Rough figures, taken from calculations and perturbed at random.

Approximate HSE06 hybrid DFT partition energy (inside Si0.5Ge0.5 less inside Si) for As replacing Ge or Si at the interface between Si0.5Ge0.5 and the Si(110) substrate (2D concentration of 1.19×10¹⁴ atoms per cm²) (remark: the alloy is an ordered stand-in): about -0.03 eV.
For ZrRuSi on SiGe(001) (remark: this method failed its lab check), the electron barrier at the approximate r²SCAN with HSE06 band edges level of theory is about 0.2 eV.
The approximate HSE06 hybrid DFT value of the binding energy (positive if they attract) (between neutral defects) for the (P_Si–B_C) defect complex in 4H-SiC is about 4.0 eV.
Using approximate PBE0, we find that the binding energy (positive if they attract) (Al_Si(+1) + Al_Si(+1) → Al_Si–Al_Si(+2)) for the (Al_Si–Al_Si) defect complex in zircon-type ZrSiO4 (remark: Al_Si–Al_Si(+2) can rearrange into a lower defect; the host may rearrange around Al_Si–Al_Si(+2)) is about 1.0 eV.
If approximate r2SCAN meta-GGA is used for Lu on Hf's site next to Ta on Hf's site in monoclinic HfO2 (P21/c), the resulting lowest energy found relative to the nearest pair (charge 0, 4.54 Å apart) is about 0.10 eV.
